Surrogate-model predictions

## rutile titanium(IV) oxide, Pd_i diffusion, triply positive
estimated r2SCAN meta-GGA results
migration barrier: 1.22 eV

## tetragonal tin(II) oxide, S_i diffusion, net charge 0
ML-predicted r2SCAN meta-GGA results
migration barrier: 0.8 eV

## orthorhombic nickel monosilicide, migration of the Ag_Si–V_Si pair
ML-r2SCAN meta-GGA results
migration barrier: 1.88 eV

## bcc molybdenum, migration of the La_Mo–V_Mo pair
ML-estimated r2SCAN meta-GGA results
migration barrier: 1.77 eV